Estimates from a network trained on simulations

Task: estimate the ML-r²SCAN with HSE06 band edges result for an O atom occupying a P lattice site in ordered In$_{0.5}$Al$_{0.5}$P (space group P$\bar{4}$m2, tetragonal) (remark: further charges may be stable).
Answer: transition level above valence band (0/-1) 1.35 eV

Q: What does an ML model of a learned potential give for non-crystalline SiTaOx (Si:Ta = 97:3)?
A: The density is 2.34 g/cm³.

Task: estimate the ML-r²SCAN with HSE06's shift result for melt-quenched amorphous Zn$_{0.69}$Sn$_{0.18}$W$_{0.13}$O$_{1.44}$ (remark: a learned potential made the glass; this method failed a lab check).
Answer: estimated Tauc gap 3.11 eV

Task: estimate the ML-r2SCAN result for the a-HfO$_2$/Sr$_3$Fe interface (remark: a learned potential made the glass; this method failed a lab check).
Answer: effective work function 3.24 eV

Q: What does ML-r2SCAN give for C$_{19}$H$_{18}$FNO (space group P2$_1$, monoclinic)?
A: The electronic permittivity by r2SCAN is 2.80.

Task: estimate the ML-HSE06 result for a (0001)-oriented Tl$_8$Se$_3$SO$_{12}$ surface (space group P$\bar{3}$m1, trigonal) (from the bulk band edges).
Answer: ionization energy 5.73 eV

Q: What does ML-HSE06 + SOC give for the junction between InP and Al$_{0.25}$Ga$_{0.75}$As$_{0.375}$Sb$_{0.625}$, coherently strained to (001)-oriented InP (remark: this method failed a lab check)?
A: The hole barrier from the first layer into the second is -0.85 eV.

Task: estimate the ML-r2SCAN result for largely disordered Ni3Hf on amorphous HfSiO4 (remark: a learned potential made the glass).
Answer: unrelaxed work of separation 2.62 J/m²

Task: estimate the ML model of a dielectric-dependent hybrid + SOC result for the junction between BiGaO$_3$ and Ca$_{0.5}$Pb$_{0.5}$Hf$_{0.25}$Ge$_{0.75}$O$_3$, coherently strained to (001)-oriented SrTiO$_3$ (remark: this method failed a lab check).
Answer: hole barrier from the first layer into the second -0.07 eV

Q: What does ML-r²SCAN+rVV10 give for Y3Se4I (space group C2/m)?
A: The hole mass is 0.81 m_e.

Q: What does ML-r2SCAN give for a (021)-oriented LuAl$_7$Ta$_{16}$O$_{48}$ surface (space group Fmmm, orthorhombic)?
A: The surface energy is 1.40 J/m².

Task: estimate the ML-r²SCAN with hybrid band edges result for a-Ta$_{0.7}$Ti$_{0.3}$O$_{2.35}$ in contact with InGaAs$_2$ (remark: a learned potential made the glass; this method failed a lab check).
Answer: electron barrier 1.83 eV

Q: What does ML-r²SCAN and r²SCAN+rVV10 give for C$_2$H$_5$CdN$_3$O$_5$S (space group P$\bar{1}$, triclinic)?
A: The electronic permittivity is 2.60.

Task: estimate the ML-HSE06 result for a (112)-oriented Hf$_5$Sn$_7$O$_{24}$ surface (space group Pmmm, orthorhombic) (from the bulk band edges).
Answer: ionization energy 8.42 eV

Q: What does ML-r2SCAN give for a (111)-oriented NdV$_3$O$_9$ surface (space group P2$_1$/m, monoclinic) (remark: 4f levels left out)?
A: The ionization energy is 7.69 eV.

Q: What does ML-r2SCAN give for a (116)-oriented Ba$_3$InAlSn$_2$ surface (space group I$\bar{4}$m2, tetragonal)?
A: The adsorption energy of CO by r2SCAN is -0.96 eV.

Task: estimate the ML-r²SCAN+rVV10 result for Cs$_2$Nb$_3$Ag$_3$Br$_{12}$ (space group Cmm2, orthorhombic).
Answer: formation energy -1.08 eV per atom

Task: estimate the ML-r²SCAN+rVV10 result for Bi(0001) bonded to Si$_3$N$_4$(0001) (β-silicon nitride type) (remark: this method failed a lab check).
Answer: work of separation 0.41 J/m²

Q: What does ML-HSE06 + SOC give for the junction between In$_{0.3125}$Al$_{0.6875}$As$_{0.375}$Sb$_{0.625}$ and Zn$_{0.9375}$Cd$_{0.0625}$Te, coherently strained to (001)-oriented InP (remark: this method failed a lab check)?
A: The electron barrier from the first layer into the second is 0.30 eV.

Task: estimate the ML-r2SCAN result for melt-quenched amorphous Al$_{0.44}$Si$_{0.2}$La$_{0.2}$Ti$_{0.16}$O$_{1.68}$ (remark: a learned potential made the glass).
Answer: formation energy -3.24 eV/atom

Task: estimate the ML-r2SCAN result for a neutral Sb vacancy in CdSiSb2 (space group I-42d) (Sb-rich).
Answer: formation energy 1.93 eV

Task: estimate the ML-r²SCAN and r²SCAN+rVV10 result for BaYLiTe$_2$S (space group Cmcm, orthorhombic).
Answer: static dielectric constant 14.0

Task: estimate the ML-r²SCAN+rVV10 result for a Sm$_2$O$_2$Te(103)/hexagonal CdS(10$\bar{1}$0) stack (remark: this method failed a lab check).
Answer: work of separation 0.77 J/m²

Task: estimate the ML-r2SCAN result for a (01$\bar{1}$8)-oriented NiW$_4$S$_8$ surface (space group R3m, rhombohedral).
Answer: ionization energy 5.06 eV